Machine-learning estimates, not calculations

Q: What does ML-HSE06 give for scandium replacing hafnium complexed with boron replacing hafnium (Sc_Hf–B_Hf) in monoclinic HfO2 (space group P2_1/c, no. 14)?
A: The binding energy (positive if they attract) (Fermi level at the conduction band's bottom) is -0.39 eV.